1. CsSmSiS4 in P212121, temperature: 300: ML-r2SCAN+rVV10 average lattice thermal conductivity κL at 300 K without isotope scattering (Boltzmann transport equation, r2SCAN) 0.92 W/m-K
2. Al0.5625Ga0.4375P/Al0.4375Ga0.5625As0.75P0.25 on InAs0.3125P0.6875(110): ML-HSE06 + SOC (remark: this method failed a lab check) electron barrier from Al0.5625Ga0.4375P into Al0.4375Ga0.5625As0.75P0.25 0.13 eV